Estimates for ideal, clean interfaces

Calculations on the YPt$_3$ (110) [Pm$\bar{3}$m]/Mg$_2$GeO$_4$ (110) [Fd$\bar{3}$m] interface with ML-r2SCAN+rVV10 (remark: this method failed a lab check: work of separation) yield a work of separation of 2.45 J/m². With ML-r2SCAN+rVV10, we obtain for the W$_2$C (010) [Pbcn]/Li (110) [Im$\bar{3}$m] interface a work of separation of 2.84 J/m². Calculations on Pm-3m HoHg(111) on P63/mmc Nb4AlC3(0001) with ML-r2SCAN+rVV10 yield a work of separation of 3.16 J/m². With ML-r2SCAN+rVV10, we obtain for the ZrMo$_2$ (111) [Fd$\bar{3}$m]/Ti$_6$Ge$_5$ (110) [Ibam] interface a work of separation of 4.48 J/m². With ML-r2SCAN+rVV10, we obtain for the Ti$_3$Al (10$\bar{1}$0) [P6$_3$/mmc]/CaBr$_2$ (100) [Pnnm] interface (remark: this method failed a lab check: work of separation) a work of separation of 0.82 J/m². Calculations on the MoB$_2$ (10$\bar{1}$1) [R$\bar{3}$m]/Ti$_5$Si$_3$ (10$\bar{1}$1) [P6$_3$/mcm] interface with ML-r2SCAN+rVV10 yield a work of separation of 4.58 J/m². Calculations on the FeAl$_3$Si$_2$ (100) [Pbcn]/ErAs (100) [Fm$\bar{3}$m] interface with ML-r2SCAN+rVV10 yield a work of separation of 1.3 J/m². Calculations on Pnma PdSi(111) on P4/mmm FePd(001) with ML-r2SCAN+rVV10 yield a work of separation of 4.2 J/m². Calculations on the Nb$_3$Si$_2$ (111) [P4/mbm]/LiGa (111) [Fd$\bar{3}$m] interface with ML-r2SCAN+rVV10 yield a work of separation of 2.12 J/m². Calculations on Fm-3m LaH2(110) on I41/a BaMoO4(001) with ML-r2SCAN+rVV10 (remark: this method failed a lab check: work of separation) yield a work of separation of 0.97 J/m². With ML-r2SCAN+rVV10, we obtain for a film of Tl (0001) on YSi (111) (remark: this method has passed no lab check, and failed one on pairs that react) a work of separation of 1.12 J/m². Calculations on the TaB$_2$ (10$\bar{1}$2) [P6/mmm]/InSb (110) [F$\bar{4}$3m] interface with ML-r2SCAN+rVV10 (remark: this method failed a lab check: work of separation) yield a work of separation of 2.01 J/m². With ML-r2SCAN+rVV10, we obtain for the Ni$_3$N (0001) [P6$_3$22]/CdAs$_2$ (100) [I4$_1$22] interface (remark: this method failed a lab check: work of separation) a work of separation of 2.39 J/m². With ML-r2SCAN+rVV10, we obtain for the PtGe$_2$ (010) [Pnnm]/Pt (111) [Fm$\bar{3}$m] interface a work of separation of 3.32 J/m². With ML-r2SCAN+rVV10, we obtain for the PdTe (0001) [P6$_3$/mmc]/ThRh$_3$ (111) [Pm$\bar{3}$m] interface a work of separation of 2.5 J/m². With ML-r2SCAN+rVV10, we obtain for P6/mmm YSi2(11-20) on Fm-3m Rb2PtCl6(110) (remark: this method failed a lab check: work of separation) a work of separation of 0.55 J/m². Calculations on the Fe$_2$B (001) [I4/mcm]/YP (100) [Fm$\bar{3}$m] interface with ML-r2SCAN+rVV10 yield a work of separation of 2.34 J/m². With ML-r2SCAN+rVV10, we obtain for a film of Sc (0001) on NiGe (210) (remark: this method has passed no lab check, and failed one on pairs that react) a work of separation of 3.19 J/m². With ML-r2SCAN+rVV10, we obtain for the Gd$_3$BiO$_3$ (100) [C2/m]/NdOCl (001) [P4/nmm] interface a work of separation of 0.73 J/m². With ML-r2SCAN+rVV10, we obtain for I4/mmm TiAl3(001) on Fm-3m Na2Se(110) (remark: this method failed a lab check: work of separation) a work of separation of 0.84 J/m². With ML-r2SCAN+rVV10, we obtain for the Be (0001) [P6$_3$/mmc]/Pd$_3$Te$_2$ (110) [Cmcm] interface a work of separation of 2.4 J/m². With ML-r2SCAN+rVV10, we obtain for the Pd$_3$Te$_2$ (110) [Cmcm]/WS$_2$ (0001) [P6$_3$/mmc] interface (remark: this method failed a lab check: work of separation) a work of separation of 0.34 J/m². Calculations on Pnma Pt3Ge2(001) on I4/mmm Pt2Si(100) with ML-r2SCAN+rVV10 yield a work of separation of 2.34 J/m². Calculations on the Pt (111) [Fm$\bar{3}$m]/AlAsO$_4$ (0001) [P3$_1$21] interface with ML-r2SCAN+rVV10 (remark: this method failed a lab check: work of separation) yield a work of separation of 1.01 J/m². With ML-r2SCAN+rVV10, we obtain for the Hf (10$\bar{1}$1) [P6$_3$/mmc]/NiBr$_2$ (0001) [R$\bar{3}$m] interface (remark: this method failed a lab check: work of separation) a work of separation of 0.59 J/m². With ML-r2SCAN+rVV10, we obtain for the Ir (100) [Fm$\bar{3}$m]/ScAuSn (110) [F$\bar{4}$3m] interface (remark: this method failed a lab check: work of separation) a work of separation of 4.27 J/m². With ML-r2SCAN+rVV10, we obtain for the YbHg (110) [Pm$\bar{3}$m]/Ni$_3$S$_2$ (10$\bar{1}$1) [R32] interface a work of separation of 1.97 J/m². Calculations on the Ag (111) [Fm$\bar{3}$m]/ScNiBi (110) [F$\bar{4}$3m] interface with ML-r2SCAN+rVV10 (remark: this method failed a lab check: work of separation) yield a work of separation of 1.72 J/m². Calculations on the FePt (001) [P4/mmm]/Li$_2$AgSb (110) [F$\bar{4}$3m] interface with ML-r2SCAN+rVV10 (remark: this method failed a lab check: work of separation) yield a work of separation of 2.55 J/m². With ML-r2SCAN+rVV10, we obtain for the HfRu (100) [Pm$\bar{3}$m]/Sc$_2$Si$_2$O$_7$ (010) [C2/m] interface (remark: this method failed a lab check: work of separation) a work of separation of 1.81 J/m². With ML-r2SCAN+rVV10, we obtain for the Pt$_5$Se$_4$ (001) [P2$_1$/c]/LiPd (10$\bar{1}$0) [P$\bar{6}$m2] interface a work of separation of 2.08 J/m². With ML-r2SCAN+rVV10, we obtain for a film of Pt$_3$Sn (111) on BeAl$_2$O$_4$ (101) (remark: this method failed a lab check: a work of adhesion's change between two substrates) a work of separation of 1.31 J/m².